Task: estimate the ML-r2SCAN+rVV10 result for amorphous Si9Te34Se4S53 (remark: a learned potential made the glass).
Answer: density 3.64 g/cm3

Q: What does ML-r2SCAN+rVV10 give for amorphous (In2O3)0.794(WO3)0.131(Ga2O3)0.075 (remark: a learned potential made the glass)?
A: The density is 6.84 g/cm3.

Task: estimate the ML-DFT-r2SCAN result for amorphous Fe61Ni17B22 (remark: a learned potential made the glass).
Answer: density 7.52 g/cm3

Task: estimate the ML-r2SCAN+rVV10 result for amorphous La47Ag10As17S26 (remark: a learned potential made the glass).
Answer: density 6.16 g/cm3

Task: estimate the ML-r2SCAN+rVV10 result for amorphous Ga21As44Se35 (remark: a learned potential made the glass).
Answer: density 4.74 g/cm3

Task: estimate the ML-r2SCAN+rVV10 result for amorphous (SnO2)0.87(MgO)0.13 (remark: a learned potential made the glass).
Answer: density 6.28 g/cm3

Task: estimate the ML-r2SCAN+rVV10 result for amorphous Hf33Y26Al23Si18 oxynitride with 54% N (remark: a learned potential made the glass).
Answer: density 6.17 g/cm3

Task: estimate the ML-DFT-r2SCAN result for amorphous Fe60Ni33B7 (remark: a learned potential made the glass).
Answer: density 7.95 g/cm3

Task: estimate the ML-r2SCAN+rVV10 result for amorphous Si64Mg36 oxynitride with 44% N (remark: a learned potential made the glass).
Answer: density 2.85 g/cm3

Task: estimate the ML-r2SCAN+rVV10 result for amorphous (GeO2)0.822(MgO)0.162(Nb2O5)0.015 (remark: a learned potential made the glass).
Answer: density 3.93 g/cm3

Task: estimate the ML-r2SCAN+rVV10 result for amorphous Sn6As31S63 (remark: a learned potential made the glass).
Answer: density 3.18 g/cm3

Task: estimate the ML-r2SCAN+rVV10 result for amorphous (In2O3)0.338(SnO2)0.561(Ga2O3)0.101 (remark: a learned potential made the glass).
Answer: density 6.59 g/cm3